Estimates, from a fitted model

# ML-estimated thermal conductivity [W/mK]; ML-estimated Debye temperature [K]; ML-estimated atomic volume Ω [Å³ per atom]
Mo₂Hg₂H₂O₉ [#15]: 1.3 222 13.05
KCaF3: 4.4 419 16.75
Cd₅Ga₂Te₈: 1.7 168 32.1
Na0.9K0.1F: 7.2 462 13.18
Li₀.₈₈Ag₀.₀₉Cu₀.₀₁Te₂In: 1.6 170 31.3
MnTe₃P: 3.4 161 28.6
Mo(GeO₂)₂: 4.1 304 14.06
LiBr₀.₉I₀.₁: 1.1 244 21.9